Q: What does ML-r²SCAN give for IrSe11Ge (No. 12)?
A: The average volume per atom is 25.4 Å^3/atom.

Task: estimate the ML-r2SCAN+rVV10 result for NaLi2CeBi2 (P-3m1).
Answer: E_ZPE 29.4 meV atom⁻¹

Q: What does ML-r²SCAN give for Ag3Cd2VO6 (C2/m)?
A: The phonon free energy at 1000 K is -314 meV atom⁻¹.

Q: What does ML-r²SCAN give for Zr3GeBi3P2 (No. 38)?
A: The absorptive part of the interband relative permittivity at 1.5 eV is 25.6.

Task: estimate the ML-r²SCAN result for a neutral O vacancy in SrGa2O4 (P21/c) (O-rich).
Answer: E_f (unrelaxed) 4.90 eV

Q: What does ML-HSE06 + spin-orbit coupling give for Ge/In0.3125Ga0.6875As0.625P0.375, pseudomorphic on Al0.6875Ga0.3125As(001)?
A: The estimated bandgap of Ge is 0.71 eV.

Task: estimate the ML-r²SCAN result for Ca2WO5 (No. 62).
Answer: density-of-states mass of conduction electrons 3.8 m0

Task: estimate the ML-r²SCAN result for Y3Mg2CoLa2Zn (P4mm).
Answer: CIE L* 79.3